# Neural-network predictions for possibly hypothetical materials (not first-principles results)

We ran ML-r²SCAN on Au₈Ni₂Y (C2/m) and found that its plasma energy is 4.1 eV.
We ran ML-r²SCAN on Ag₅Ga₃In₂Mg₃Th₂ (P6̄2m) and found that its plasma energy is 3.4 eV.
We ran ML-r²SCAN on LaTi4IrC8 (F-43m) and found that its intraband plasma energy at the r2SCAN level is 2.0 eV.
When LiIn12As3Ir5S17 (F-43m) is calculated with ML-r²SCAN, the plasma energy is 1.2 eV.
When Ag₈BaZn₄ (I4/mmm) is calculated with ML-r²SCAN, the plasma energy is 5.5 eV.
When P₃Ru₄Y (P4/mmm) is calculated with ML-r²SCAN, the plasma energy is 4.6 eV.
We ran ML-r²SCAN on BePd₃Ti₂Zr₆ (P4/mmm) and found that its plasma energy is 2.9 eV.
When Nb3Ru5 (Pbam) is calculated with ML-r²SCAN, the plasma energy is 3.6 eV.